Estimates for ideal, clean interfaces

With estimated r2SCAN+rVV10, we obtain for I4/mmm TiGa3(001) on Pnma Ba3GeO(010) (remark: this method failed a lab check: work of separation) a work of separation of 1.2 J/m². Calculations on an orthorhombic MoP₂(010)/hexagonal Ru(0001) stack with estimated r2SCAN+rVV10 yield a work of separation of 3.3 J/m². With estimated r2SCAN+rVV10, we obtain for a Pb(111)/MoB₂(101̄4) stack (remark: this method has passed no lab check, and failed one on pairs that react) a work of separation of 1.7 J/m². Calculations on a cubic PmPo(100)/cubic HfMo₂(110) stack with estimated r2SCAN+rVV10 yield a work of separation of 2.4 J/m².